# Approximate values from a learned model for real and hypothetical materials (not first-principles results)

ML-r²SCAN shifted to the HSE06 gap run on orthorhombic C₄H₉Br₂NO₂ (P2₁2₁2₁) finished: lowest photon energy with direct absorption coefficient α_dir ≥ 1 μm⁻¹ = 5.69 eV
ML-r²SCAN shifted to the HSE06 gap run on Nb2WO5I6 (C2) finished: lowest photon energy with direct absorption coefficient α_dir ≥ 1 μm⁻¹ = 1.52 eV